Task: estimate the ML-r2SCAN meta-GGA result for ZrMoGa6 [P4/mmm].
Answer: vm 3.59 km s⁻¹

Task: estimate the ML-r2SCAN meta-GGA result for Ac6Mg2CO [Fm-3m].
Answer: vm 2.15 km s⁻¹